Estimates from a network trained on simulations for materials that may not exist (not simulated directly):

At the ML-r2SCAN level, the (211) surface of SrPt2As2 (space group I-43m) shows a work function φ of 4.0 eV.

At the ML-r2SCAN+rVV10 with HSE06 band edges level, TaVO5 (100) covered by CaMg2Sb2 (0001) shows a valence band discontinuity ΔE_v (positive if higher in CaMg2Sb2) of 3.6 eV.

At the ML-r2SCAN with HSE06 band edges level, YCu2 on InAs(110) (remark: this method failed a lab check) shows an electron Schottky barrier of -0.6 eV.

According to ML-r2SCAN, Pd2Cu8AgAu13 (space group P4mm) has a plasma energy of 6.9 eV.

At the ML-r2SCAN+U level, Tl2Sb2PdRuO12 (space group No. 15) (temp. 300 K) shows a k_L (no isotope scattering) of 5 W/m-K.

At the ML-r2SCAN level, Bi3Ga6As (space group No. 10) shows a predicted VBM–CBM gap of 0.0 eV.

According to ML-HSE06, a nitrogen substitutional on tellurium in SrCuTeF (space group No. 129) (remark: further charges may be stable) has an acceptor ionization energy (0/-1) of 0.5 eV.

According to ML-r2SCAN, a (10-11)-oriented Ti4C3P surface (space group No. 166) has a work function φ of 4.3 eV.

At the ML-HSE06 level, C12H11BrN4O2Pd (space group No. 12) shows a predicted VBM–CBM gap of 3.2 eV.

According to ML-r2SCAN+rVV10 with HSE06 band edges, InP (100) covered by SnS2 (0001), fit 2 has a valence band discontinuity ΔE_v (positive if higher in SnS2) of -1.6 eV.

According to ML-r2SCAN, a (110)-oriented MgZrZn2 surface (space group No. 123) has a surface formation energy of 1.5 J/m^2.

According to ML-r2SCAN, strontium lanthanum silicon oxide glass (La/(Sr+La+Si) = 0.4, Si/(Sr+La+Si) = 0.17) (remark: a learned potential made the glass) has a DC dielectric constant of 17.

According to ML-r2SCAN+rVV10, SiBON glass (30.1 at.% Si, 11.1 at.% B, 22.9 at.% O and 35.9 at.% N) (remark: a learned potential made the glass) has an E_form of -1.6 eV per atom.

At the ML-r2SCAN level, a neutral missing aluminum atom in NiAlCr4Se8 (space group No. 216) (Al-rich conditions) shows a formation energy E_f of 2.6 eV.

According to ML-HSE06+D3, AgAlCl4 (space group No. 61) has a predicted VBM–CBM gap of 5.2 eV.

At the ML-r2SCAN+D3 level, amorphous Ge35Sb8Se57 (remark: a learned potential made the glass) shows a predicted band gap E_g excluding band-tail states of 1.6 eV.

At the ML-r2SCAN with HSE06 band edges level, a lithium substitutional on magnesium in Mg2CdZnS4 (space group No. 121) (in the growth environment that most promotes this defect) (remark: further charges may be stable) shows a formation energy with the Fermi level at midgap of 0.3 eV.

According to ML-r2SCAN+rVV10 with HSE06 band edges, a TaC (100)/LaCuO2 (11-20) Schottky contact (remark: this method failed a lab check) has an electron Schottky barrier of 1.2 eV.

At the ML-r2SCAN level, a (111)-oriented Ni2PdBeSn2 surface (space group No. 63) shows a surface formation energy of 1.3 J/m^2.

According to ML-r2SCAN, a neutral missing manganese atom in Nd2MnAgAs2O2 (space group No. 115) (Mn-rich conditions) has a formation energy E_f of 1.8 eV.

According to ML-r2SCAN+rVV10, (C6H16O2S2)(HI2O6)(IO3) (space group P21) has a shear modulus G of 6 GPa.

At the ML-HSE06+SOC level, the junction between Al0.1875Ga0.8125As0.75P0.25 and ZnSe, strained to GaAs (110) (remark: this method failed a lab check) shows a valence band discontinuity ΔE_v (positive if higher in Al0.1875Ga0.8125As0.75P0.25) of 0.8 eV.

At the ML-r2SCAN+rVV10 level, a Ni (111)/MoC (10−11) (tungsten carbide structure) stack (remark: this method failed a lab check) shows a reversible work per unit area to separate the interface into two free surfaces of 4.1 J/m^2.

At the ML model of a dielectric-dependent hybrid+SOC level, the junction between KTa0.75Nb0.25O3 and LaAlO3, strained to NdScO3 (001) (remark: this method failed a lab check) shows a valence band discontinuity ΔE_v (positive if higher in KTa0.75Nb0.25O3) of -0.1 eV.